Estimates, from a fitted model

For each compound: ML-estimated elastic modulus E [GPa]; ML-estimated atomic volume [Å³ per atom]
HfTbTaTiVC$_{5}$: 370 11.87
La$_{2}$Yb$_{2}$Lu$_{2}$Si$_{6}$O$_{21}$ (C2/m): 180 12.98
V$_{0.06}$Nb$_{0.94}$N$_{0.98}$: 420 10.51
Ti0.18Ta0.82C (Fm-3m): 525 10.84
Co$_{3}$Ge$_{2}$: 200 12.50
Ta$_{3.7}$Ti$_{4.3}$O$_{0.02}$: 90 17.72
Si$_{0.24}$Ge$_{0.76}$: 130 22.0
Fe$_{0.91}$Co$_{0.09}$: 200 11.84
La$_{4}$Mn$_{2}$In$_{0.94}$Si$_{0.8}$Ge$_{3.2}$: 100 23.7
ZrC$_{0.192}$N$_{0.768}$: 400 12.27
CuNi3Pd4: 160 13.07
TaAu$_{2}$: 190 16.82
Hf$_{0.03}$Ti$_{0.97}$N: 460 9.69
EuP3Br17: 13 33.9
Ba$_{6}$P: 11 58.5
Si$_{2}$B$_{4}$W: 400 9.75
Sc$_{1.16}$Yb$_{0.84}$Si$_{2}$O$_{7}$: 200 11.97
GaCd$_{3}$N (Pm-3m): 80 17.97
Gd$_{6}$ZrGe$_{6}$O$_{23}$: 150 13.23
Ga5Ag6: 77 17.20
La$_{2}$FeNiSb$_{2}$: 90 23.6
Nd2MgGe1.88As0.12: 120 23.9
Ti$_{0.65}$Ta$_{0.1045}$Nb$_{0.0055}$V$_{0.24}$C: 470 10.20
Gd$_{2}$SrCr$_{2}$O$_{7}$: 230 12.05